In place of calculations or measurements, all entries below give a machine-learned model's estimate of what the named method would yield. Some random noise has been added.

When the 1NN complex of Ca occupying one Ge site with one Na atom in place of a host Ge atom in Ge is treated with ML-predicted HSE06, the binding energy (neutral pair relative to its separate neutral parts, positive if bound) is about 3.0 eV.
For the trap binding energy (last interstitial only, all species neutral, positive if trapped) for silicon containing an extra Au atom between lattice sites attached to a vacancy with four Zn on neighbouring lattice sites, the ML-predicted HSE06 value is 4.1 eV.
For the complex formed when the Co interstitial joins a vacancy whose nearest neighbours include four B in germanium, we find the ML-predicted HSE06 incremental binding energy (separate cluster and interstitial minus the combined complex, all neutral) to be 2.4 eV.
Modelling the 1NN complex of Pt occupying one Ge site with a single Cr atom replacing Ge in Ge (remark: all defects neutral) with ML-predicted HSE06, one finds that the pairwise binding energy is 0.73 eV.
The ML-predicted HSE06 neutral-interstitial binding energy for a dopant-vacancy complex of composition S2V in silicon with interstitial Na attached is 3.0 eV.
Evaluating the neutral-interstitial binding energy for interstitial vanadium held at a vacancy decorated with four S on adjacent substitutional sites in silicon with ML-predicted HSE06 gives 0.7 eV.
Evaluating the defect-pair binding energy (all species neutral, positive for attraction) for an interstitial Ti atom directly beside an interstitial B atom in Si (Fd-3m) with ML-predicted HSE06 gives 2.2 eV.
With ML-predicted HSE06, the binding energy (cost of moving the two defects far apart, all species neutral) for the 1NN complex of an extra Ag atom between lattice sites with a single Zn atom replacing Ge in Ge (Fd-3m) is 1.54 eV.
The table lists the ML-predicted HSE06 defect-pair binding energy (all species neutral, positive for attraction) for an extra Pt atom between lattice sites adjacent to the Fe_Si substitutional defect in silicon as about 1.6 eV.
Our ML-predicted HSE06 estimate of the binding energy (drop in energy from two distant neutral defects to one neutral pair) for Al at an interstitial site with an extra Ag atom between lattice sites as its nearest neighbour in Ge (Fd-3m) is 1.1 eV.
[ML-predicted HSE06] The association energy (energy released on pairing, with all species neutral) for SiGe, ordered as zinc blende (the real alloy is random) containing one Sr atom in place of a host Si atom and Cr substituting for Si as nearest neighbours is 1.01 eV.
Property: defect binding energy (pair and separate parts all uncharged, positive means bound); system: the first-neighbour pair formed by a single Fe atom replacing Ge and a single Zr interstitial in SiGe (F-43m); ML-predicted HSE06 value: about 2.5 eV.
Based on ML-predicted HSE06, the binding energy (cost of moving the two defects far apart, all species neutral) for the nearest-neighbour pair of a substitutional H atom and substitutional Cl in germanium is estimated at 2.1 eV.
ML-predicted HSE06 puts the defect binding energy (pair and separate parts all uncharged, positive means bound) for Cu on the Si sublattice with O on the Ge sublattice as its nearest neighbour in SiGe, ordered as zinc blende (the real alloy is random) at 1.5 eV.
For one As atom in place of a host Ge atom and Mo at an interstitial site side by side in Ge (Fd-3m), the ML-predicted HSE06 neutral complex binding energy is 0.74 eV.
ML-predicted HSE06 puts the total binding energy (fully separated minus clustered, neutral charge states throughout) for a single SbZnV defect in silicon at about 3.6 eV.
